Q: What does ML-r²SCAN give for the (01-15) surface of Nd3Th8 (R-3m)?
A: The work function is 3.36 eV.

Q: What does ML-r²SCAN give for the (021) ordered Sn0.25Ge0.25Si0.5 surface (P2/m)?
A: The work function is 4.70 eV.

Task: estimate the ML-r²SCAN result for the (111) surface of V2Ir5Pt (Amm2).
Answer: work function 4.98 eV

Task: estimate the ML-r²SCAN result for the (110) HfZrAl surface (P4/nmm).
Answer: work function 4.07 eV